Estimates for ideal, clean interfaces

cubic Co<sub>2</sub>MnSi(110) grown on bcc Ta(110) by surrogate r²SCAN+rVV10 -> work of separation 4.96 J m-2
Pm-3m ZrRh3(100) on F-43m ZnSe(100) by surrogate r²SCAN+rVV10 (remark: this method failed a lab check: work of separation) -> work of separation 2.5 J m-2
cubic HfW<sub>2</sub>(111) grown on orthorhombic RuGa<sub>2</sub>(001) by surrogate r²SCAN+rVV10 (remark: this method failed a lab check: work of separation) -> work of separation 4.45 J m-2
MAX-phase Ti<sub>2</sub>AlN(0001) grown on fcc Th(110) by surrogate r²SCAN+rVV10 -> work of separation 3 J m-2
orthorhombic ZrPtGe(100) grown on orthorhombic Cu<sub>3</sub>Ge(001) by surrogate r²SCAN+rVV10 -> work of separation 3.11 J m-2
P6/mmm YSi2(10-10) on Fm-3m Co2FeAl(100) by surrogate r²SCAN+rVV10 -> work of separation 5.2 J m-2
rhombohedral NaLuS<sub>2</sub>(10-14) grown on half-Heusler YPtSb(110) by surrogate r²SCAN+rVV10 -> work of separation 0.8 J m-2
tetragonal Zr<sub>5</sub>Te<sub>4</sub>(110) grown on CsCl-type YbIn(100) by surrogate r²SCAN+rVV10 -> work of separation 1.36 J m-2
P-3m1 Ba5Nb4O15(0001) on Pm-3m CsCl(110) by surrogate r²SCAN+rVV10 -> work of separation 0.44 J m-2
P-6m2 NbN(10-12) on P42/mnm FeF2(001) by surrogate r²SCAN+rVV10 (remark: this method failed a lab check: work of separation) -> work of separation 2.49 J m-2
fcc Pd(110) grown on fluorite CaF<sub>2</sub>(111) by surrogate r²SCAN+rVV10 (remark: this method failed a lab check: work of separation) -> work of separation 0.55 J m-2
tetragonal HfH<sub>2</sub>(112) grown on tetragonal TaMoN(001) by surrogate r²SCAN+rVV10 -> work of separation 2.13 J m-2
orthorhombic CuTe(001) grown on tetragonal FeF<sub>2</sub>(001) by surrogate r²SCAN+rVV10 (remark: this method failed a lab check: work of separation) -> work of separation 0.42 J m-2
hcp Lu(10-10) grown on orthorhombic Cr<sub>3</sub>C<sub>2</sub>(001) by surrogate r²SCAN+rVV10 -> work of separation 4.13 J m-2
TaN(10−10) (tungsten carbide type) covered by Al(111) by surrogate r²SCAN+rVV10 (remark: this method has passed no lab check, and failed one on pairs that react) -> work of separation 1.79 J m-2
WC-type MoP(0001) grown on cubic Pd<sub>3</sub>Sn(111) by surrogate r²SCAN+rVV10 -> work of separation 3.9 J m-2